Estimates, from a fitted model

# ML-estimated bandgap [electronvolts]
Ba0.99La0.01SnO3, 3.30
NaAlS2, 4.34
La4FeSb2S9.4Se0.6, 1.03
Y0.08La0.92Se2, 1.02
Ba2Si2AsO8, 5.62
Ag5CoHO4, 1.65
Mg0.3Cd0.7Cr2S4, 1.58
Ag2HgHfS4, 1.86